- Mn3Co4Ge2 (11-20) surface (No. 164): ML-RPBE electron work function 4.41 eV
- silver gallium sulfide (No. 122), point defect Ga_S: ML-r2SCAN with HSE06 band edges (remark: further charges may be stable) (-1/0) defect level above the top of the valence band 1.76 eV
- CaCl2(100) with a hexagonal BN(0001) overlayer: ML-r2SCAN+rVV10 with HSE06 band edges hole barrier from the film into the substrate 2.42 eV
- CsTaAg2SnSe5 (No. 8): ML-r²SCAN electronic dielectric permittivity ε_el (r2SCAN meta-GGA) 5.55